Estimates, from a fitted model

Hi all, just a reminder that the ML-estimated Debye temperature of Eu3 Pt3 Sb4 is 176 K.